Machine-learning estimates for possibly hypothetical materials:

TlMnScCl6 [C2] was studied in ML-r2SCAN+U+rVV10, where its predicted band gap equals 3.47 eV.

DyLuCu2O4 [R-3m] was studied in ML-DFT (r2SCAN), where its electron effective mass equals 0.69 m₀.

Within ML-r2SCAN with HSE06 band edges, VPd2 on BP(110) (remark: this method failed a lab check) is found to have a φBn of 1.35 eV.

Within ML-G0W0 with spin-orbit coupling, Ba7SiO16 [Immm] is found to have a predicted band gap of 5.19 eV.

Within ML-DFT (LDA), BaRaSrCaP10 [P21] is found to have a B0 of 43.6 GPa.

Within ML-r2SCAN with HSE06's shift, amorphous In14Te70Se16 (remark: a learned potential made the glass; this method failed a lab check) is found to have a predicted optical gap E_opt from Tauc extrapolation of 0.66 eV.

Within ML-r2SCAN+rVV10 with HSE06 band edges, P21/c SrBiO3(011) on P63/mmc MoS2(0001) is found to have a valence band lineup (SrBiO3 measured from MoS2) of 0.63 eV.

Within ML-DFT (r2SCAN), amorphous Fe54Ni31W15 (remark: a learned potential made the glass) is found to have a density of 10.42 g/cc.